1. diyttrium tritelluride (space group R-3, rhombohedral): ML-r2SCAN (remark: without LO-TO splitting) highest optical phonon frequency at Γ 190 1/cm
2. K50N50 glass (at.%, density 2.952 g/cm³): ML-r2SCAN+rVV10 (remark: a learned potential made the glass) Young modulus 90 GPa
3. GaCr5S8 (space group Cm), interstitial H: ML-r2SCAN+rVV10 with HSE06 band edges (remark: further charges may be stable) (+/0) level relative to the valence band maximum 1.34 eV
4. stillwellite-type LaSiBO5 (space group P3_1, trigonal), Be_B: ML-HSE06 (remark: further charges may be stable) acceptor ionization energy (0/−) 0.96 eV
5. Bi2 F4 O8 Pa1 Pd1 (space group P-3m1, trigonal): ML-HSE06 predicted bandgap energy 0.11 eV
6. La5 S2 Se5 (110) (space group C2/m, monoclinic): ML-r2SCAN WF 3.53 eV
7. W6Rh7Ga16 (space group Fm-3m): ML-r2SCAN bulk modulus B 191 GPa
8. cobalt aluminide (110)–titanium dioxide (001) (anatase type) interface: ML-r2SCAN+rVV10 with HSE06 band edges Schottky barrier height for electrons 0.17 eV
9. As5 B1 Hg6 O20 (space group P-4, tetragonal): ML-HSE06 predicted bandgap energy 2.75 eV
10. antimony(III) oxide fluoride (space group P4/nmm, tetragonal), at T = 300 K: ML-r2SCAN lattice thermal conductivity without isotope scattering 3.01 W/mK
11. FeGa5 (space group I4/mcm): ML-r2SCAN intrinsic resistivity at 300 K 76 μΩ cm
12. Cr2 Mn1 O8 V1 (space group Cmmm, orthorhombic): ML-r2SCAN+U shear modulus 115 GPa
13. MnFeRh4S8 (space group F-43m), neutral Fe vacancy, Fe-rich: ML-r2SCAN E_f 1.57 eV
14. amorphous Si70Al30 oxynitride with 85% N: ML-r2SCAN+rVV10 (remark: a learned potential made the glass) mass density 3.03 g/cc
15. Au1 O4 Sm1 (space group I4_1md, tetragonal): ML-r2SCAN+U (remark: without LO-TO splitting) highest optical phonon frequency at Γ 721 1/cm
16. amorphous SiO2/HfO2 stack with an oxide layer whose cations are 50% boron and 50% magnesium: ML-r2SCAN (remark: a learned potential made the glass; this method failed a lab check; the HfO2 is largely crystalline) threshold-voltage change (ΔV_TH) -0.281 V
17. Sb6Mo5PdW2 (space group Imm2): ML-r2SCAN shear modulus 59 GPa
18. cadmium(II) carbonate (space group R-3, rhombohedral), N_O: ML-r2SCAN with HSE06 band edges (remark: further charges may be stable) (+/0) level relative to the valence band maximum 0.47 eV
19. lithium orthophosphate (space group Pmn2_1, orthorhombic), V_O^0, at the O-rich extreme: ML-r2SCAN E_f 5.58 eV
20. Ba6Sr6Mg46CdBi (space group Fm-3m): ML-r2SCAN, quasi-harmonic to first order r²SCAN orientation-averaged coefficient of linear thermal expansion at 300 K 19.4 ×10⁻⁶ K⁻¹
21. Ni54Co5B41 glass: ML-r2SCAN (remark: a learned potential made the glass) E_form -0.14 eV/atom
22. Al3 Ca1 Cu2 (space group P6/mmm, hexagonal): ML-PBEsol shear modulus 64 GPa
23. Mn1 N4 (110) (space group I4/mmm, tetragonal): ML-r2SCAN+rVV10 E_surf 0.27 J m-2
24. In0.0625Al0.875Ga0.0625Sb/AlAs on InAs(001): ML-HSE06+SOC (remark: this method failed a lab check) conduction band step from the first layer to the second layer -0.59 eV